Neural-network predictions (not simulated directly).

ML-r2SCAN meta-GGA run on FrTeF₅ (No. 62) finished: shear modulus = 5.9 GPa
ML-HSE06 hybrid DFT run on alpha-praseodymium metaborate finished: electronic permittivity = 3.01
ML-r2SCAN meta-GGA run on Mn₃Ge(001) surface (No. 139) finished: surface energy = 1.66 J/m2
ML-r2SCAN meta-GGA run on Zr (P63/mmc), dilute Y solute finished: heat of solution from its element = 0.35 eV
ML-r2SCAN meta-GGA run on a-Si₀.₇₃La₀.₂₇O₁.₆₈N₀.₁₃ (remark: a learned potential made the glass) finished: formation energy = -2.98 eV/atom
ML-r2SCAN meta-GGA run on Au₃BN₄(010) surface (No. 8) finished: ionization potential = 5.34 eV
an ML model of the study of adsorption in HSE06+D4 (starting from r2SCAN's structures) run on DyPd₂Ge₂(103) surface (No. 139) finished: adsorption energy of S by HSE06+D4 = -1.74 eV
ML-r2SCAN meta-GGA run on Sr₅Hf₆Ti₂Al₆Ir (No. 189) finished: formation energy = -0.22 eV/atom
ML-r2SCAN meta-GGA run on CuAl₂₄C₇N₃₂ (No. 1) finished: shear modulus = 100 GPa
ML-r2SCAN+rVV10 run on tritin tetroxide (No. 166) finished: formation energy = -1.51 eV/atom
ML-r2SCAN+rVV10 run on Cs₇LiTe₃PbS₂ (No. 4) finished: estimated band gap = 2.05 eV
ML-r2SCAN meta-GGA run on La₃Cr on an a-Al₂O₃ substrate (remark: a learned potential made the glass; this method failed a lab check) finished: effective work function = 3.40 eV
ML-r2SCAN, quasi-harmonic to first order run on Mg₂₄GaB₇N₂₄ (No. 123) finished: mean linear thermal expansion at 300 K by r2SCAN = 8.9 10⁻⁶/K
ML-r2SCAN meta-GGA run on Zr₂Pt₂InBi (No. 13) finished: electron effective mass = 0.85 m_e
ML-r2SCAN+rVV10 with HSE06 band edges run on Cmc2₁ Ag₅SbS₄(010)/C2 BaTi₂O₅(101̄) interface finished: valence offset (film less substrate) = 1.65 eV
ML-r2SCAN+rVV10 with HSE06 band edges run on I4₁/amd ScVO₄(101)/P6₃/m Si₃N₄(101̄0) interface finished: valence offset (film less substrate) = -2.12 eV
ML-r2SCAN+rVV10 run on Ni(111)/TaSi₂(101̄1) interface (remark: this method failed a lab check) finished: work of separation = 4.19 J/m²
ML-r2SCAN meta-GGA run on BaPd₂Ag₃ (No. 164) finished: plasma frequency = 3.98 eV
ML-r2SCAN+rVV10 with HSE06 band edges run on P3̄m1 Nd₂O₂Se(011̄1)/R3̄m SnSb₂Te₄(0001) interface (remark: 4f levels left out) finished: valence offset (film less substrate) = -0.49 eV
ML-r2SCAN+rVV10 run on K₂Ba₅F₁₂ (No. 1) finished: hole mass = 15.1 m_e
ML-r2SCAN meta-GGA run on As₂TeO₈ (No. 7) finished: electronic permittivity = 3.74
ML-r2SCAN meta-GGA run on KBiMo₃Br₆O₈(001) surface (No. 9), from the bulk band edges finished: ionization potential = 7.40 eV
ML-r2SCAN+rVV10 with HSE06 band edges run on Cc Cu₂GeS₃(010)/P6₃/m Ca₅P₃O₁₂F(112̄0) interface finished: valence offset (film less substrate) = 3.09 eV
ML-r2SCAN+rVV10 with HSE06 band edges run on Fm3̄m Al(110)/Fm3̄m PbF₂(110) (remark: this method failed a lab check) finished: electron barrier = 1.26 eV